Learned estimates of DFT results (not calculations):

At the ML-r²SCAN with HSE06 band edges level, Er5Si3 in contact with Si (001), with La segregated at the interface (remark: this method failed a lab check; 4f levels left out) shows an electron Schottky barrier of 0.20 eV.